These calculated values have been blurred a little, so none is exact

Task: estimate the approximate HSE06 result for the complex formed by a strontium-on-hafnium substitution and a strontium-on-hafnium substitution (Sr_Hf–Sr_Hf) in monoclinic hafnium oxide (remark: the host may rearrange around Sr_Hf–Sr_Hf(-2); the host may rearrange around Sr_Hf(0)).
Answer: pairing energy (energy cost of separating the pair) for (Sr_Hf–Sr_Hf)^{-2} from Sr_Hf^{-2} + Sr_Hf^{0} 1.33 eV

Task: estimate the approximate HSE06 result for the complex formed by a carbon-on-oxygen substitution and a vacant oxygen site (C_O–Va_O) in monoclinic gallium oxide.
Answer: trap depth E_c − E_t (0/-2) 0.19 eV

Task: estimate the approximate HSE06 result for the complex formed by a silicon-on-aluminum substitution and a vacant nitrogen site (Si_Al–Va_N) in aluminum nitride.
Answer: trap level E_t − E_v (-1/-3) 5.17 eV

Q: What does approximate HSE06 give for the complex formed by a magnesium-on-aluminum substitution and a nitrogen-on-oxygen substitution (Mg_Al–N_O) in alpha-alumina (R-3c) (remark: Mg_Al–N_O(+4) can rearrange into a lower defect; Mg_Al–N_O(+4) may not be converged)?
A: The trap depth E_c − E_t (+4/+3) is 8.13 eV.

Task: estimate the approximate HSE06 result for the complex formed by zinc on a lattice site and nickel at an interstitial site (Zn_Si–Ni_i) in silicon (remark: at or just beyond a band edge in HSE06).
Answer: trap level E_t − E_v (+1/0) 0.11 eV